- TaRh₄(112) in Pmmm: ML-r2SCAN work function φ 4.88 eV
- ThZnAsN in P4/nmm, (101) surface: ML-r2SCAN valence band maximum below the vacuum level 3.87 eV
- Ag3NbS4 in P-43m: ML-HSE06 ion-clamped dielectric constant 4.52
- Zn3HfO6 in R-3, (11-20) surface, from the bulk band edges: ML-r2SCAN valence band maximum below the vacuum level 5.98 eV
- CrPt6Ge in P4/mmm: ML-r2SCAN estimated E_g 0.00 eV
- film of Y(0001) on Pd₂Si(112̄1): ML-r²SCAN+rVV10 (remark: this method failed a lab check) ideal work of separation 3.39 J/m²
- MgSeO4 in C2/c: ML-HSE06 estimated E_g 5.14 eV
- SrMgPF in P4/nmm, neutral vacancy on the fluorine sublattice, F-rich regime: ML-r2SCAN energy of formation 6.56 eV
- melt-quenched amorphous Si–Sn–W–Zn–O (13 at.% Si, 7.5 at.% Sn, 7.2 at.% W, 4.9 at.% Zn and 67.4 at.% O): ML-r²SCAN+rVV10 (remark: a learned potential made the glass) Young's modulus of elasticity 61 GPa
- Cr₃C(011) contact on B₄C(010): ML-r²SCAN+rVV10 with HSE06 band edges (remark: this method failed a lab check) electron barrier height 2.18 eV
- Rh₃CuB₂ in C2/m: ML-r2SCAN shear modulus of elasticity 76 GPa
- melt-quenched amorphous LaInTeSe (atomic ratio La:In:Te:Se = 7:5:46:42): ML-r²SCAN+rVV10 (remark: a learned potential made the glass) dens. 5.39 g/cm³
- AgIn₃P₂Te₂ in P4̄m2: ML-r²SCAN+rVV10, quasi-harmonic to first order average linear CTE at 300 K (r2SCAN) 4.1 ppm/K
- PtTe₂/single-layer WSSe (Se side down) junction: ML-r²SCAN+rVV10 with HSE06 band edges (remark: this method failed a lab check) electron barrier height 1.04 eV
- ZrNb₂Sn in Cmcm: ML-r2SCAN shear modulus of elasticity 42.4 GPa
- Zr₂TaMn(111) in P4mm: ML-r2SCAN work function φ 3.77 eV
- Nb₂Zn₃Al in P6₃/mmc: ML-r2SCAN bulk modulus K 156 GPa
- K₃V₂MoO₈ in P3̄m1: ML-r²SCAN+U formation energy -2.36 eV atom⁻¹
- Y₂MgCl₈ in C2/m: ML-r2SCAN average electron effective mass 1.65 m_e
- monolayer MoSSe (S side down) on As(01-12): ML-r²SCAN+rVV10 with HSE06 band edges (remark: this method failed a lab check) electron barrier height 0.28 eV
- SnMnAl₄Se₈ in C2: ML-HSE06 ion-clamped dielectric constant 6.16
- YIrGe₂ in Immm: ML-r2SCAN formation energy -0.86 eV atom⁻¹
- film of Zn(0001) on CaO(110): ML-r²SCAN+rVV10 with HSE06 band edges electron barrier height 1.87 eV
- Mg₂Pd₉Al₇(010) in Cmmm: an ML model of the study of adsorption in HSE06+D4 (starting from r²SCAN's structures) HSE06-D4 E_ad of H -0.32 eV